Ni2RuAu4Ag2 (space group P-3m1) / ML-r2SCAN / bulk modulus 150 GPa
NaLa2SbO6 (space group Fdd2) / ML-r2SCAN / bulk modulus 109 GPa
Ba₄MgHf₃O₁₁ (space group Pmmm, no. 47) / ML-r2SCAN / bulk modulus 149 GPa
NaZr₃Ge₂N₇ (space group Ccc2, no. 37) / ML-r²SCAN+rVV10 / bulk modulus 157 GPa
SrSc₃In₈Ag₂Au₆ (space group P3m1, no. 156) / ML-r2SCAN / bulk modulus 80 GPa
Be₄CdAg₂Po₄TeS (space group P2₁/m, no. 11) / ML-r2SCAN / bulk modulus 49.6 GPa
K₄Bi₂Se (space group C2/m, no. 12) / ML-r²SCAN+rVV10 / bulk modulus 16.6 GPa
MgSeO₄ (magnesium selenate) (space group Cmcm, no. 63) / ML-r2SCAN / bulk modulus 69 GPa